Formula; Functional; Remark; Valence-band edge of Bi2Se3 above that of PrSF [eV]
rhombohedral Bi2Se3 (0001)/tetragonal PrSF (001) heterojunction, fit 2; ML-r2SCAN+rVV10 with HSE06 band edges; 4f levels left out; 0.96